Surrogate-model predictions

With ML-HSE06, we obtain for La on Hf's site next to interstitial K in monoclinic HfO2 (P21/c) (remark: shallow levels aren't counted) a (2+/1+) thermodynamic transition level above the valence band edge of 0.22 eV.
Calculations on Ga on Si's site next to N on Si's site in 4H-SiC (P63mc) with ML-HSE06 (remark: shallow levels aren't counted) yield a (1−/2−) thermodynamic transition level above the valence band edge of 2.99 eV.
With estimated HSE06, we obtain for the N–Pt complex (N_{i}–Pt_{Si}) in silicon-I a pair binding energy (> 0 is attractive) for n-type limit, E_F = E_c of 1.34 eV.